{"formula": "Ga2TiY", "sg": "#225", "xc": "ML-r2SCAN", "Debye temperature θD [K]": 288}
{"formula": "MnCaGe", "sg": "#129", "xc": "ML-r2SCAN+rVV10", "Debye temperature θD [K]": 379}
{"formula": "IrNiSn", "sg": "#194", "xc": "ML-r2SCAN", "Debye temperature θD [K]": 291}
{"formula": "PbGaO4B", "sg": "#62", "xc": "ML-r2SCAN", "Debye temperature θD [K]": 354}